A machine-learned model estimated all of the following values to approximate the stated functional; they are not calculations or measurements. Some random noise has been added.

At the ML-r2SCAN+rVV10 level, the relaxed separation work (lower of the values for leaving the impurity on the film or on the substrate) for the Pt(111)/CaF2(111) (fluorite structure) stack with F at a dose of 1.3e15 cm^-2 between the layers (remark: this method failed a lab check: a work of adhesion's change between two substrates) is 0.6 J/m2.
At the ML-r2SCAN level, the segregation energy (best interface site versus semiconductor bulk, negative values favour pile-up) for Sb at a site normally held by Ge placed at the V3Si-on-Ge(110) interface (remark: an idealized interface) is about -1.1 eV.
We report the ML-HSE06 pair binding strength (energy by which the neutral pair lies below its separate neutral constituents) for substitutional Nb on the Ge site as a nearest neighbour of interstitial W in Ge (Fd-3m) as about 2.0 eV.
ML-HSE06 | SiGe, ordered as zinc blende (the real alloy is random) containing Al occupying one Ge site and Zr on the Si sublattice as nearest neighbours | neutral binding energy (referenced to the two isolated neutral defects, positive if pairing is favoured) | about -0.1 eV
The ML-r2SCAN+rVV10 prediction for the work of separation (relaxed, with the impurity staying on whichever surface gives the lower energy) of the Pd(111)/MoO2(-101) (tugarinovite structure) interface with an amount of Al equivalent to 3/4 ML (remark: this method has passed no lab check, and failed one on pairs that react) is 2.32 J/m2.
The trap binding energy (last interstitial only, all species neutral, positive if trapped) that ML-HSE06 assigns to the vacancy-dopant cluster Zn3V in silicon after capturing one H atom in an interstitial position is 2.4 eV.
The segregation energy per dopant atom obtained with ML-r2SCAN for the Ir (fcc)/Si(111) heterointerface hosting Mg on a host lattice site (remark: an idealized interface) is -2.67 eV.
For Hf on the Sc sublattice with Br on the O sublattice as its nearest neighbour in bixbyite Sc2O3, the binding energy (neutral pair relative to its separate neutral parts, positive if bound) at the ML-HSE06 level of theory is 0.4 eV.
For one S atom in an interstitial position at the junction of Nb3Ge (A15) and SiGe(110) (remark: an idealized interface), ML-r2SCAN gives the bulk-to-interface segregation energy as about -3.28 eV.
ML-r2SCAN puts the interface segregation energy for a substitutional Mg atom located at the Si(001)/Zr5Pb3 boundary (remark: an idealized interface) at -2.4 eV.
With the ML-HSE06 functional, the binding energy for an interstitial Cr atom and Bi occupying one Si site side by side in SiGe (F-43m) (remark: all defects neutral) works out to about -0.09 eV.
Method: ML-r2SCAN; property: segregation energy per dopant atom; structure: Bi at a site normally held by Si at the boundary between Si(110) and a film of YIn3 (remark: an idealized interface); value: -1.8 eV.
The relaxed separation energy per unit area for a layer of Au(111) on a substrate of O-ended delafossite-type PdCoO2(0001) with an amount of Si equivalent to 0.43 ML sandwiched between them (remark: this method has passed no lab check, and failed one on pairs that react), according to ML-r2SCAN+rVV10, is about 2.5 J/m².
For reference, the ML-HSE06 pairwise binding energy for the Ta interstitial with a single C atom replacing Zr as its nearest neighbour in monoclinic ZrO2 (remark: all defects neutral) is about 4.5 eV.
For interstitial Li attached to the Zn4V complex in germanium, the ML-HSE06 trap binding energy (last interstitial only, all species neutral, positive if trapped) is about 1.53 eV.
